Estimated by a model fitted to DFT

crystal, system, functional, binding energy (positive if they attract) (Cl_C(+3) + Ga_C(-1) → Cl_C–Ga_C(+2)) [eV]
3C-SiC, substitutional Cl on the C site paired with one Ga atom in place of a host C atom at nearest-neighbour distance, ML-predicted HSE06, 1.44